Machine-learning estimates, not calculations

Formula & Symmetry & System & Functional & Result \\
\hline
HfO2 & P21/c & diffusing C interstitials, q = +2, monoclinic & surrogate HSE06 & migration barrier 1.37 eV \\
TiO2 & - & F(O) diffusing via V(O), q = +3, rutile & ML-estimated r2SCAN & migration barrier 1.1 eV \\
SiC & - & Sn_C + V_C complex in charge state -2, 3C & ML-predicted r2SCAN & rate-limiting migration barrier 5.62 eV \\
Nb & Im-3m & Pd substituting Nb and migrating via a Nb vacancy, bcc & ML-estimated r2SCAN & migration enthalpy 1.27 eV \\
tetragonal ZrO2 & - & As_int with charge -1 & surrogate r2SCAN & migration barrier 0.86 eV \\
wurtzite AlN & - & Cd_Al with a neighbouring V_Al carrying total charge -4 & ML-r2SCAN & long-range migration barrier 2.43 eV \\
Al2O3 & - & +1 state of As_O bound to a nearest-neighbour O vacancy, θ-phase & ML-predicted r2SCAN & migration barrier 2.88 eV \\
HfSiO4 & - & Re interstitial [+2], zircon-type & ML-predicted r2SCAN & diffusion barrier 1.48 eV \\
bulk hexagonal BN & - & N-site Cl with an adjacent N vacancy with charge +3 & surrogate r2SCAN & migration energy 5.22 eV \\
SnO & - & C(O) diffusing via V(O) in charge state +2, tetragonal & ML-estimated HSE06 & migration barrier 1.46 eV \\
zinc-blende GaSb & - & Si on interstitial sites, q = -2 & ML-predicted r2SCAN & hopping barrier for long-range diffusion 0.85 eV \\
diamond & - & mobile interstitial Mn [+2] & estimated r2SCAN & migration barrier 1.71 eV \\
Ta & - & C_Ta–V_Ta pair, bcc & surrogate r2SCAN & migration barrier 1.46 eV \\
TiC & - & C-site Ag with an adjacent C vacancy, rock-salt & ML-predicted r2SCAN & rate-limiting migration barrier 4.77 eV \\
rock-salt TiN & - & N-site I with an adjacent N vacancy & estimated r2SCAN & diffusion barrier 3.72 eV \\
CaF2 & Fm-3m & Ta_Ca–V_Ca pair in charge state -2, fluorite-type & ML-predicted r2SCAN & hopping barrier for long-range diffusion 2.46 eV \\
ZnO & - & +2 state of Cr interstitial, wurtzite & ML-predicted HSE06 & hopping barrier for long-range diffusion 0.86 eV \\
rock-salt TaC & - & Mg_Ta bound to a nearest-neighbour Ta vacancy & surrogate r2SCAN & migration barrier 4.53 eV \\
GaAs & F-43m & vacancy-mediated F_As (V_As partner) [+3], zinc-blende & ML-predicted r2SCAN & migration barrier 2.14 eV \\